Estimates, from a fitted model

compound | ML-estimated maximum zone-centre phonon frequency [meV]
NaTe2Au [P4/mmm], 21.5
Ni₃Cu₄Zr₆Cl₄O₁₇, 98.8
Mn₁.₉₄Ni₀.₀₆GeO₄, 94.6
Al₈BeSr₃Se₁₆, 59.9
Al₂I₈Pd, 49.8
ZrI₄, 29.1
Na0.85K0.15Zn4As3, 29.5
AgO₂, 89.9